Estimated by a model fitted to DFT

When Ba on Si's site next to a vacancy of Si in 4H-SiC [P63mc] is calculated with estimated HSE06, the complex binding energy for Ba_{Si}[0] + V_{Si}[0] -> (Ba_{Si}-V_{Si})[0] (> 0 is attractive) is 3.02 eV. We ran ML-estimated HSE06 on a boron–gallium defect pair (B_{Al}–Ga_{N}) in w-AlN and found that its complex binding energy for neutral pair from neutral constituents (> 0 is attractive) is 1.61 eV. When V_{W}-mediated C_{W} diffusion in cubic W [Im-3m] (bcc) is calculated with ML-estimated r2SCAN, the migration barrier is 1.92 eV. We ran estimated HSE06 on a carbon–lithium defect pair (C_{O}–Li_{i}) in rhombohedral LaAlO3 and found that its complex binding energy for neutral pair from neutral constituents (> 0 is attractive) is 2.95 eV.